formula, symmetry, method, predicted energy gap [eV]
magnesium zinc telluride (MgZn3Te4), Pmn21, ML-G0W0 with spin-orbit coupling, 2.67